Surrogate-model predictions

Calculations on N on O's site next to Te on O's site in bixbyite In2O3 in Ia-3 with ML-HSE06 (remark: shallow levels aren't counted) yield a trap depth Ec − Et (3+/2+) of 1.53 eV.

With ML-estimated HSE06, we obtain for the vacancy-W pair (V_Zr–W_Hf) in ordered Hf₀.₅Zr₀.₅O₂ in Pc, No. 7 (ordered arrangement of the alloy atoms) (remark: shallow levels aren't counted) a trap level Et − Ev (5-/7-) of 5.44 eV.

Calculations on the Mn-Cl pair (Mn_Al–Cl_O) in alpha-Al₂O₃ in R-3c, No. 167 with ML-estimated HSE06 yield an E_bind for Cl_O¹⁺ + Mn_Al⁰ ⇌ (Cl_O–Mn_Al)¹⁺ (positive = bound) of 0.55 eV.

Calculations on the Mg-Ca pair (Mg_Ga–Ca_Ga) in beta-Ga₂O₃ with ML-HSE06 (remark: shallow levels aren't counted) yield a trap depth Ec − Et (1+/0) of 3.56 eV.

Calculations on the Si-Cu pair (Si_O–Cu_Zn) in B4 ZnO with estimated HSE06 (remark: shallow levels aren't counted) yield a trap level Et − Ev (2+/1+) of 0.99 eV.

With ML-estimated HSE06, we obtain for the Lu-F pair (Lu_Cu–F_O) in cuprite (Cu₂O) an E_bind for F_O¹⁻ + Lu_Cu²⁺ ⇌ (F_O–Lu_Cu)¹⁺ (positive = bound) of 1.77 eV.

With ML-estimated HSE06, we obtain for the W-Ga pair (W_Si–Ga_O) in Si₂N₂O in Cmc2₁, No. 36 an E_bind for Ga_O¹⁻ + W_Si⁰ ⇌ (Ga_O–W_Si)¹⁻ (positive = bound) of 2.07 eV.

Calculations on the Mg-In pair (Mg_Si–In_Si) in diamond cubic Si with estimated HSE06 yield an E_bind for In_Si⁰ + Mg_Si¹⁺ ⇌ (In_Si–Mg_Si)¹⁺ (positive = bound) of 1.64 eV.

With ML-estimated HSE06, we obtain for Al on Cd's site next to Br on Te's site in zinc-blende CdTe in F-43m (remark: shallow levels aren't counted) a trap level Et − Ev (2+/0) of 1.41 eV.

With surrogate HSE06, we obtain for the Co-S pair (Coᵢ–S_C) in 4H-SiC in P6₃mc, No. 186 (remark: shallow levels aren't counted) a trap level Et − Ev (3+/2+) of 1.33 eV.

Calculations on the F-Al pair (F_As–Al_B) in zinc-blende BAs with ML-predicted HSE06 yield an E_bind for neutral defects (positive = bound) of 1.59 eV.

With ML-estimated HSE06, we obtain for the Ga-Ca pair (Ga_Sn–Ca_Sn) in rutile SnO₂ in P4₂/mnm, No. 136 (remark: shallow levels aren't counted) a trap level Et − Ev (2-/3-) of 2.06 eV.

With estimated HSE06, we obtain for the O-B pair (Oᵢ–B_Al) in rhombohedral AlLaO₃ in R-3c, No. 167 an E_bind for neutral defects (positive = bound) of 0.62 eV.

With surrogate r2SCAN, we obtain for migration of the Si interstitial in wurtzite AlN (doubly positive) a migration barrier of 1.35 eV.

Calculations on the vanadium interstitial adjacent to B-site Na in BN in F-43m, No. 216 with ML-estimated HSE06 yield an E_bind for Na_B²⁻ + vanadiumᵢ²⁺ ⇌ (Na_B–vanadiumᵢ)⁰ (positive = bound) of 3.81 eV.

With ML-predicted HSE06, we obtain for the Li-Ge pair (Liᵢ–Ge_Ga) in wurtzite GaN in P6₃mc, No. 186 an E_bind for n-type limit, EF = Ec (positive = bound) of -0.47 eV.

Calculations on the As–vacancy pair moving on the Hf sublattice in polar orthorhombic HfO₂ (triply negative) with surrogate HSE06 yield a migration barrier of 3.12 eV.

With ML-estimated HSE06, we obtain for La on Zr's site next to W on Zr's site in monoclinic ZrO2 in P21/c an E_bind for Fermi level at the host's own trapped hole's level (positive = bound) of 0.08 eV.

With estimated r2SCAN, we obtain for N migration by the interstitial mechanism in SrTiO3 in I4/mcm (tetragonal, charge +1) a migration barrier of 1.11 eV.

Calculations on P on Ca's site next to Si on F's site in CaF2 in Fm-3m with ML-predicted HSE06 yield an E_bind for P_Ca¹⁺ + Si_F¹⁻ ⇌ (P_Ca–Si_F)⁰ (positive = bound) of 4.01 eV.

Calculations on the C-Sr pair (Cᵢ–Sr_Ga) in zinc-blende GaAs in F-43m, No. 216 with estimated HSE06 yield an E_bind for EF = Ev + Eg/2 (positive = bound) of 0.5 eV.

With surrogate HSE06, we obtain for the Cr-F pair (Crᵢ–F_O) in B1 MgO an E_bind for EF = Ev + Eg/2 (positive = bound) of -0.37 eV.

With estimated HSE06, we obtain for the vacancy-Ge pair (V_Hf–Ge_Si) in hafnon (HfSiO₄) (remark: shallow levels aren't counted) a trap level Et − Ev (3-/4-) of 2.21 eV.

With surrogate HSE06, we obtain for Ga on Si's site next to Sc on Si's site in α-quartz SiO2 in P3221 an E_bind for Ga_Si⁰ + Sc_Si¹⁺ ⇌ (Ga_Si–Sc_Si)¹⁺ (positive = bound) of 1.03 eV.